Learned estimates of DFT results.

ML-r2SCAN+rVV10 with HSE06 band edges predicts that P-4m2 Ga2AsP(001) [zincblende (100)] on Fm-3m Li2O(111) has a ΔEv (Ga2AsP relative to Li2O) of 2.5 eV. ML-r2SCAN+rVV10 predicts that hexagonal beryllium(10-10) on tetragonal copper aluminum diselenide (101) (remark: this method failed a lab check) has an ideal work of separation (W_sep) of 1.1 J m-2. ML-DFT-HSE06 gives SmY3Ti4O14 (space group R-3m) (remark: 4f levels left out) an estimated E_gap of 4.5 eV. ML-r2SCAN+rVV10 gives CsAs2Se4 (space group P-1) an effective mass of electrons of 0.6 m₀. ML-r2SCAN with HSE06 band edges predicts that Ti3Au/β-Ga2O3(010) (remark: this method failed a lab check) has an electron injection barrier of 0.1 eV. ML-r2SCAN+rVV10 predicts that cubic ScPtSb(110) on monoclinic scandium niobate (110) (remark: this method failed a lab check) has an ideal work of separation (W_sep) of 1.1 J m-2. ML-DFT-r2SCAN gives Ag3B6IO10 (space group Pnma) an εs of 8. ML-DFT-r2SCAN predicts that F6LaRb3 (space group C2/m) has an estimated E_gap of 6.6 eV. ML-r2SCAN+rVV10 gives Ag3Pd9Se8 (space group Cmmm) an estimated E_gap of 0.0 eV. ML-DFT-r2SCAN predicts that OPYZn (space group R-3m) (at T = 300 K) has a κL (isotopically pure) of 8 W m-1 K-1. ML-r2SCAN+D4 predicts that NaO7P2Rh (space group P21) has a rigidity modulus of 52 GPa. ML-DFT-r2SCAN predicts that Ti2NiPtSn2 (space group Pm) has a hole eff. mass of 1.5 m₀. ML-DFT-r2SCAN predicts that zirconium monoarsenide/N-terminated diamond(110) has an interfacial energy of 4.9 J m-2. ML-DFT-r2SCAN gives the Cr3Pt5 (11-23) surface (space group R-3m) an E_surf of 2.0 J m-2. ML-r2SCAN+rVV10 with HSE06 band edges predicts that the point defect Zr_{Sc} in ScSe3Y (space group C2/m) (at the defect's most favorable μ limit) (remark: further charges may be stable) has a formation energy for EF in the middle of the band gap of -0.5 eV. ML-r2SCAN+rVV10 predicts that amorphous Sn54Al37Zr6Zn3 oxide (remark: a learned potential made the glass) has a density of 5.5 g/cm^3. ML-DFT-r2SCAN predicts that Be5Au on F-terminated diamond(001) has an interfacial energy of -2.9 J m-2. ML-r2SCAN+rVV10 predicts that bilayer Mo2FeBr10 (remark: this method failed a lab check) has a work of adhesion (Wad) of 0.22 J m-2. ML-r2SCAN+rVV10 with HSE06 band edges predicts that an iridium oxide (110) contact to ML molybdenum diselenide (remark: this method failed a lab check) has an electron injection barrier of 1.5 eV. ML-r2SCAN with HSE06 band edges gives the point defect Rb_{Pb} in O7PbTi3 (space group P21/m) (at the defect's most favorable μ limit) (remark: further charges may be stable) a formation energy for EF in the middle of the band gap of 0.5 eV. an ML model of a dielectric-dependent hybrid + SOC gives the β-(AlxGa1−x)2O3 (x = 0.125)/β-ScInxGa1−xO3 (x = 0.25) heterojunction (substrate: β-Al0.25Ga1.75O3(−201)) (remark: this method failed a lab check) a ΔEc (β-ScIn0.25Ga0.75O3 relative to β-Al0.25Ga1.75O3) of 0.6 eV. ML-DFT-r2SCAN gives Si0.37Zn0.35Zr0.28OxNy glass (N/(N+O) = 0.38) (remark: a learned potential made the glass) a static dielectric constant of 15. ML-r2SCAN+rVV10 with HSE06 band edges predicts that Ruddlesden-Popper Ca3Ti2O7(110) contacted by trigonal silver subfluoride (10-10) (remark: this method failed a lab check) has an electron injection barrier of 1.6 eV. ML-RPBE predicts that the SbTaTiW (201) surface (space group Pmmm) has a DFT-RPBE CO adsorption energy of -2.2 eV.